Machine-learning estimates, not calculations

{"formula": "4H-SiC", "sg": "P63mc", "case": "Al on C's site next to Ti on Si's site", "xc": "ML-predicted HSE06", "pair binding energy for Fermi energy at the conduction band edge (> 0 is attractive) [eV]": 0.2}
{"formula": "baddeleyite-type hafnium(IV) oxide", "case": "nearest-neighbor Si_Hf–Sc_Hf pair", "xc": "ML-estimated HSE06", "pair binding energy for Sc_Hf^{1+} + Si_Hf^{1+} ⇌ (Sc_Hf-Si_Hf)^{2+} (> 0 is attractive) [eV]": 0.48}
{"formula": "hafnium zirconate (HfZrO4)", "sg": "Pc, monoclinic", "case": "nearest-neighbor V_Zr–Sr_Hf pair, an ordered alloy", "xc": "surrogate HSE06", "pair binding energy for Sr_Hf^{2-} + V_Zr^{4-} ⇌ (Sr_Hf-V_Zr)^{6-} (> 0 is attractive) [eV]": -0.68}
{"formula": "alpha-gallium mononitride", "case": "nearest-neighbor F_i–C_N pair", "xc": "ML-HSE06", "pair binding energy for C_N^{1-} + F_i^{1-} ⇌ (C_N-F_i)^{2-} (> 0 is attractive) [eV]": -0.46}